ML estimates for materials that may not exist (not calculations):

ML-HSE06 run on MnSn5Se6 (#12) finished: predicted band gap Eg = 0.12 eV
ML-HSE06 run on Ca2CuCrO6 (#2) finished: predicted band gap Eg = 1.94 eV